Surrogate-model predictions for real and hypothetical materials:

Formula  Symmetry  Theory  Highest polar longitudinal frequency [cm-1]
ZnGa2S3Se  #1  ML-r2SCAN and r2SCAN+rVV10  385